Estimates for ideal, clean interfaces

Calculations on the Ta3AlC2 (0001) (P6_3/mmc)/Ti5Al2C3 (0001) (R-3m) interface with estimated r²SCAN+rVV10 yield a separation work of 5.38 J m-2.